Crystal & Space group & Case & Functional & Remark & Result \\
\hline
HfIr$_{3}$ (110) on a La$_{2}$SiO$_{5}$ (010) substrate, fit 2 & - & - & ML-r²SCAN+rVV10 with HSE06 band edges & this method failed a lab check & n-type Schottky barrier 2.48 eV \\
amorphous WO$_{3}$-BaO-In$_{2}$O$_{3}$ (38.1 mol% BaO and 19 mol% In$_{2}$O$_{3}$, balance WO$_{3}$) & - & - & ML-r²SCAN+rVV10 & a learned potential made the glass & formation energy relative to the pure elements -2.46 eV/atom \\
Gd$_{2}$GeO$_{5}$ & C2/c & (310)-oriented surface & ML-r2SCAN & - & surface formation energy 1.03 J/m2 \\
YAl$_{2}$F$_{9}$ & P$\bar{3}$c1 & - & ML-r2SCAN & - & average electron effective mass 1.96 m0 \\
MgCd2Se3 & Cmc21 & (010) surface & an ML model of the study of adsorption in HSE06+D4 (starting from r²SCAN's structures) & - & F* adsorption energy ΔE$_{ads}$ (hybrid DFT, HSE06+D4) 0.93 eV \\
Ir (001)/Ta$_{2}$Si (112) (CuAl2 structure) & - & - & ML-r²SCAN+rVV10 & this method failed a lab check & separation work 5.75 J/m2 \\
hexagonal GaN (10$\bar{1}$0)/SrMg$_{2}$Sb$_{2}$ (10$\bar{1}$1) junction & - & - & ML-r²SCAN+rVV10 & this method failed a lab check & ideal work of separation (W$_{sep}$) 1.11 J/m2 \\
interface between crystalline Ni$_{3}$Pt and a-SiO$_{2}$ & - & - & ML-r2SCAN & a learned potential made the glass; this method failed a lab check & EWF 4.77 eV \\
a-Ta$_{0.9}$Am$_{0.1}$O$_{2.4}$/GaN gate stack & - & - & ML-r²SCAN with hybrid band edges & a learned potential made the glass; this method failed a lab check & conduction band offset (barrier for electrons) 1.28 eV \\
Sr$_{3}$Si$_{2}$As$_{4}$ & P2$_{1}$/c & (010)-oriented surface & ML-r2SCAN & - & surface formation energy 0.72 J/m2 \\
amorphous TiO$_{2}$-La$_{2}$O$_{3}$-ZrO$_{2}$ (14.4 mol% ZrO$_{2}$ and 11.1 mol% La$_{2}$O$_{3}$, balance TiO$_{2}$) & - & - & ML-r²SCAN+rVV10 & a learned potential made the glass & formation energy relative to the pure elements -3.50 eV/atom \\
CdInSbTe & R3m & C on Sb's site, in the growth that favours it most & ML-r²SCAN+rVV10 with HSE06 band edges & further charges may be stable & defect formation enthalpy with the Fermi energy at midgap 3.01 eV \\